Crystal; Functional; Remark; Valence offset (film less substrate) [eV]
I41/a BaAu2O4(100) on R-3c Al2O3(01-12); ML-r²SCAN+rVV10 with HSE06 band edges; -; 1.27
Fm3̄m NaF(100) on a F4̄3m InP(110) substrate, coincidence cell 2; ML-r²SCAN+rVV10 with HSE06 band edges; -; -4.50
Pnma BaSi₂O₅(100) on a C2/c CaAl₄O₇(100) substrate; ML-r²SCAN+rVV10 with HSE06 band edges; -; -0.48
F-43m AlSb(110) on P63mc PbI2(0001); ML-r²SCAN+rVV10 with HSE06 band edges; -; 1.59
Fm3̄m Ba₂MgWO₆(110) on a P3̄m1 MgO₂H₂(0001) substrate, coincidence cell 2; ML-r²SCAN+rVV10 with HSE06 band edges; -; 0.10
R3̄m LiCoO₂(101̄4) on a P4/ncc Sr₃SiO₅(101) substrate; ML-r²SCAN+rVV10 with HSE06 band edges; -; 0.33
P2₁/c La₂Si₂O₇(001) on a Pm3̄m BaSnO₃(100) substrate, coincidence cell 3; ML-r²SCAN+rVV10 with HSE06 band edges; -; -0.20
Pmc21 AlInN2(010) [wurtzite (10-10)] on I-42d CuGaS2(110); ML-r²SCAN+rVV10 with HSE06 band edges; -; -0.96
F-43m BeSe(110) on Fd-3m C(110), fit 4; ML-r²SCAN+rVV10 with HSE06 band edges; -; -0.43
I4/mmm RbAgO(100) on a P6₃mc BeO(101̄0) substrate; ML-r²SCAN+rVV10 with HSE06 band edges; -; 2.45
F-43m GaSb(100) on Pnnm FeP2(101); ML-r²SCAN+rVV10 with HSE06 band edges; -; 0.60
P4/nmm WO₃(001) on an I4̄2d CuAlSe₂(110) substrate; ML-r²SCAN+rVV10 with HSE06 band edges; -; -2.01
I4̄2m Cu₂CdSiTe₄(110) on a P3̄m1 La₂O₃(0001) substrate, coincidence cell 2; ML-r²SCAN+rVV10 with HSE06 band edges; -; 1.95
R-3m Ba2NF(10-14) on P213 ZrOS(100); ML-r²SCAN+rVV10 with HSE06 band edges; -; 0.97
P-4m2 HgCdTe2(001) [zincblende (100)] on I41/a CaMoO4(001); ML-r²SCAN+rVV10 with HSE06 band edges; -; 3.45
P2₁ Te₂O₅(001) on a R3̄c Cr₂O₃(011̄2) substrate; ML-r²SCAN+rVV10 with HSE06 band edges; -; -0.61
P3̄m1 CaMg₂As₂(0001) on a P4mm BaTiO₃(100) substrate, coincidence cell 2; ML-r²SCAN+rVV10 with HSE06 band edges; -; 3.08
R-3m RbNdSe2(0001) on F-43m CuI(110); ML-r²SCAN+rVV10 with HSE06 band edges; 4f levels left out; 2.12
P3̄m1 La₂O₂S(0001) on a F4̄3m InP(111)B substrate, coincidence cell 2; ML-r²SCAN+rVV10 with HSE06 band edges; -; -1.14
Fm-3m RbCl(100) on Fm-3m GeTe(100); ML-r²SCAN+rVV10 with HSE06 band edges; -; -3.18
P1̄ Fe₃Al₂Si₃(001) on a Pnma SnSe(100) substrate; ML-r²SCAN+rVV10 with HSE06 band edges; -; 0.52
C2/m Al₂O₃(100) on a Fd3̄m Si(100) substrate; ML-r²SCAN+rVV10 with HSE06 band edges; -; -3.86
P3₂21 SiO₂(011̄1) on a Pm3̄m BaSnO₃(100) substrate; ML-r²SCAN+rVV10 with HSE06 band edges; -; -1.32
P2₁/c Ca₃WO₆(010) on a P6₃/mmc Li₃P(0001) substrate; ML-r²SCAN+rVV10 with HSE06 band edges; -; -3.25